Estimates from a network trained on simulations for known or invented materials

ML-r2SCAN+rVV10 gives amorphous 30.6K₂O-50.7MgO-11.2Al₂O₃-7.5P₂O₅ (mol%) (remark: a learned potential made the glass) a ΔE_form of -2.6 eV per atom.

ML-r2SCAN+rVV10 predicts that amorphous P65H18N10C7 at 2.198 g/cm³ (remark: a learned potential made the glass) has a ΔE_form of 0.0 eV per atom.

ML-r2SCAN+rVV10 predicts that a-Hf₀.₈₅Al₀.₁₅O₀.₉₆₂N₀.₆₄₂ (remark: a learned potential made the glass) has a ΔE_form of -2.8 eV per atom.

ML-r2SCAN predicts that amorphous Fe58B36W6 (remark: a learned potential made the glass) has a ΔE_form of 0.0 eV per atom.

ML-r2SCAN+rVV10 gives amorphous 47ZnO-20SiO₂-19WO₃-14GeO₂ (mol%) (remark: a learned potential made the glass) a ΔE_form of -2.1 eV per atom.

ML-r2SCAN+rVV10 gives a-Al₉₀H₆Zr₄ (2.289 g/cm3) (remark: a learned potential made the glass) a ΔE_form of 0.1 eV per atom.

ML-r2SCAN+rVV10 predicts that amorphous 62.9In₂O₃-27.6ZnO-9.5La₂O₃ (mol%) (remark: a learned potential made the glass) has a ΔE_form of -2.0 eV per atom.

ML-r2SCAN+rVV10 gives a-P₉Se₇₇S₁₄ (remark: a learned potential made the glass) a ΔE_form of 0.1 eV per atom.

ML-r2SCAN+rVV10 gives a-Si₇B₄₉N₂₂H₂₂ (2.294 g/cm3) (remark: a learned potential made the glass) a ΔE_form of -0.3 eV per atom.

ML-r2SCAN gives Fe₇₀B₂₅W₅ metallic glass (remark: a learned potential made the glass) a ΔE_form of 0.0 eV per atom.

ML-r2SCAN+rVV10 predicts that amorphous As60Se40 (remark: a learned potential made the glass) has a ΔE_form of 0.0 eV per atom.

ML-r2SCAN predicts that Ni₃₅B₃₃W₃₂ metallic glass (remark: a learned potential made the glass) has a ΔE_form of 0.0 eV per atom.

ML-r2SCAN+rVV10 gives a-Ge₁₆As₁₅In₂₆Se₄₃ (remark: a learned potential made the glass) a ΔE_form of -0.3 eV per atom.

ML-r2SCAN+rVV10 predicts that amorphous Hf87Sr9Si4 oxynitride with 47% N (remark: a learned potential made the glass) has a ΔE_form of -2.7 eV per atom.

ML-r2SCAN+rVV10 predicts that amorphous Si87Mo13 oxynitride with 52% N (remark: a learned potential made the glass) has a ΔE_form of -1.8 eV per atom.

ML-r2SCAN+rVV10 gives amorphous 50.4Ga₂O₃-17.7In₂O₃-23HfO₂-8.8Al₂O₃ (mol%) (remark: a learned potential made the glass) a ΔE_form of -2.3 eV per atom.